Machine-learning estimates, not calculations

Q: What does surrogate HSE06 give for the Cl_i defect directly beside one O atom in an interstitial position in 4H-SiC?
A: The binding energy for E_F pinned at the conduction band's bottom is 0.46 eV.

Task: estimate the ML-estimated HSE06 result for one C atom in place of a host O atom in the first coordination shell of the O interstitial in m-ZrO2 (remark: shallow levels aren't counted).
Answer: location of ε(0/-2) above the valence band edge 3.73 eV

Task: estimate the estimated HSE06 result for Sb substituting for Si paired with a Cr interstitial in diamond cubic Si.
Answer: pair binding energy for a Fermi level at the valence band's top -0.36 eV

Task: estimate the ML-estimated HSE06 result for C on the O sublattice next to a single Mg atom replacing Cu in cuprite Cu2O (remark: shallow levels aren't counted).
Answer: 0/-1 thermodynamic level below the CBM 0.67 eV

Q: What does surrogate HSE06 give for the complex formed by Al substituting for Hf and a vanadium interstitial in HfO2 (hafnium oxide) (Pca2_1) (remark: shallow levels aren't counted)?
A: The (2+/+) thermodynamic transition level above the valence band edge is 2.99 eV.

Task: estimate the surrogate HSE06 result for a nearest-neighbor pair of a vacant O site and a W_Hf substitution in HfZrO4 (Pc) (an ordered alloy) (remark: shallow levels aren't counted).
Answer: energy of the +4/+3 transition above the valence band top 2.84 eV

Task: estimate the ML-estimated HSE06 result for a complex of a single Fe atom replacing Al and Ta substituting for Al at nearest-neighbour separation in theta-Al2O3.
Answer: binding energy (positive if they attract) (Fe_Al(0) + Ta_Al(+2) → Fe_Al–Ta_Al(+2)) 0.09 eV

Task: estimate the surrogate HSE06 result for substitutional Nb on the Ca site in the first coordination shell of one Al atom in place of a host Ca atom in CaF2 (Fm-3m).
Answer: reaction energy gain for Al_Ca(+1) + Nb_Ca(+2) → Al_Ca–Nb_Ca(+3) -0.21 eV